# Values estimated by a neural network for possibly hypothetical materials

Task: estimate the ML-r²SCAN+rVV10 result for Cl₇RbY₂ [Pnma] (temperature: 300 K).
Answer: frequency below which heat is carried (50%) 34.6 cm-1

Task: estimate the ML-r²SCAN result for CaFe₂Ni₂YZn₂ [P3̄].
Answer: spin polarisation at Fermi level -13 %

Task: estimate the ML-r²SCAN result for Cu₂Zn₃Zr [P6/mmm].
Answer: volume 14.5 Å³/atom

Task: estimate the ML-r²SCAN result for Ga₂Mg₇Sr₂Te₁₂ [Pmc2₁].
Answer: largest thickness coupling k2 0.52 %

Q: What does ML-r²SCAN give for Li₆N₆U₂Zr [P3̄1m]?
A: The width of hyperbolic range is 0.146 eV.

Task: estimate the ML-r²SCAN result for FeGdSi₃ [I4mm].
Answer: largest spin moment within a sphere 7.05 μB

Q: What does ML-r²SCAN give for Sr2La3Zn [P63/mmc]?
A: The transverse sound speed is 1.60 km/s.

Task: estimate the ML-r²SCAN result for double perovskite O₆SbSr₂Y.
Answer: electron polaron mass 0.75 m_e